ML estimates (not first-principles results):

When tetragonal Ga4MgMn (space group P4/mmm, #123) is calculated with ML-r2SCAN, the slope of ln(magnetic moment) vs. ln(volume) is 0.95.
When monoclinic Ge2Ho2Mn (space group C2/m, #12) is calculated with ML-r2SCAN (remark: 4f moments left out), the slope of ln(magnetic moment) vs. ln(volume) is 0.59.
We ran ML-r2SCAN on tetragonal AuVZr (space group I4/mmm, #139) and found that its slope of ln(magnetic moment) vs. ln(volume) is 1.88.
We ran ML-r2SCAN on Nb5ScCu4 (space group P4/mmm) and found that its slope of ln(magnetic moment) vs. ln(volume) is 1.97.
When hexagonal AlC2GaMn4 (space group P-6m2, #187) is calculated with ML-r2SCAN, the slope of ln(magnetic moment) vs. ln(volume) is 1.12.
We ran ML-r2SCAN+U on rhombohedral F6NiSn (space group R-3, #148) and found that its slope of ln(magnetic moment) vs. ln(volume) is -0.06.
We ran ML-r2SCAN+U on tetragonal Fe4NiSe8Zn (space group I-42d, #122) and found that its slope of ln(magnetic moment) vs. ln(volume) is 0.39.
When tetragonal Bi2NiO6 (space group P4_2/mnm, #136) is calculated with ML-r2SCAN+U, the slope of ln(magnetic moment) vs. ln(volume) is 0.08.
When Sr3Ni (space group Pnma) is calculated with ML-r2SCAN, the slope of ln(magnetic moment) vs. ln(volume) is 1.76.
When tetragonal AlAuCa5Fe4Si4 (space group P4/nmm, #129) is calculated with ML-r2SCAN, the slope of ln(magnetic moment) vs. ln(volume) is 0.74.
When tetragonal CuGa2Sc2 (space group P4/mbm, #127) is calculated with ML-r2SCAN, the slope of ln(magnetic moment) vs. ln(volume) is 0.31.
We ran ML-r2SCAN on triclinic Ni13Rh2 (space group P-1, #2) and found that its slope of ln(magnetic moment) vs. ln(volume) is 0.81.
When tetragonal FePd6Si (space group P4/mmm, #123) is calculated with ML-r2SCAN, the slope of ln(magnetic moment) vs. ln(volume) is 0.26.
We ran ML-r2SCAN on tetragonal Al4Co5Cr (space group P4/mmm, #123) and found that its slope of ln(magnetic moment) vs. ln(volume) is 1.60.
We ran ML-r2SCAN on Cu3Ti4O12 (space group Im-3) and found that its slope of ln(magnetic moment) vs. ln(volume) is 0.37.
We ran ML-r2SCAN on orthorhombic CuMg5Pd3PtSiV (space group Pmn2_1, #31) and found that its slope of ln(magnetic moment) vs. ln(volume) is 0.97.
When orthorhombic IrO8Ti3 (space group Immm, #71) is calculated with ML-r2SCAN, the slope of ln(magnetic moment) vs. ln(volume) is 0.65.
We ran ML-r2SCAN+U on Mn6AlVO16 (space group C2/m) and found that its slope of ln(magnetic moment) vs. ln(volume) is 0.26.
When monoclinic BGe3Ir4 (space group Pm, #6) is calculated with ML-r2SCAN, the slope of ln(magnetic moment) vs. ln(volume) is 2.04.
We ran ML-r2SCAN on triclinic Al2As8Ga2Ni17Pd7Ti2 (space group P-1, #2) and found that its slope of ln(magnetic moment) vs. ln(volume) is 5.01.
When Y5Sc3In10Ir12 (space group P4/mmm) is calculated with ML-r2SCAN, the slope of ln(magnetic moment) vs. ln(volume) is 2.44.
We ran ML-r2SCAN on CoSb6 (space group Cmmm) and found that its slope of ln(magnetic moment) vs. ln(volume) is 4.75.
When orthorhombic CuGa2NiSr2 (space group Amm2, #38) is calculated with ML-r2SCAN, the slope of ln(magnetic moment) vs. ln(volume) is 1.11.
When tetragonal Co6NiTm2 (space group I-4m2, #119) is calculated with ML-r2SCAN (remark: 4f moments left out), the slope of ln(magnetic moment) vs. ln(volume) is 0.75.
We ran ML-r2SCAN on CrTa4S8 (space group P63/mmc) and found that its slope of ln(magnetic moment) vs. ln(volume) is 0.78.
When rhombohedral Co9MnSiTi (space group R3m, #160) is calculated with ML-r2SCAN, the slope of ln(magnetic moment) vs. ln(volume) is 0.96.
We ran ML-r2SCAN on CuGeF6 (space group C2/c) and found that its slope of ln(magnetic moment) vs. ln(volume) is -0.01.
When Ga2Co2Ru (space group P4/mbm) is calculated with ML-r2SCAN, the slope of ln(magnetic moment) vs. ln(volume) is 1.60.
When DyFeMnPt (space group F-43m) is calculated with ML-r2SCAN (remark: 4f moments left out), the slope of ln(magnetic moment) vs. ln(volume) is 0.53.
We ran ML-r2SCAN on Ti5NiSb2 (space group I4/mcm) and found that its slope of ln(magnetic moment) vs. ln(volume) is 4.16.
When tetragonal FeRu5Ta4 (space group P4/mmm, #123) is calculated with ML-r2SCAN, the slope of ln(magnetic moment) vs. ln(volume) is 0.87.
When HfZrCo4 (space group F-43m) is calculated with ML-r2SCAN, the slope of ln(magnetic moment) vs. ln(volume) is 1.58.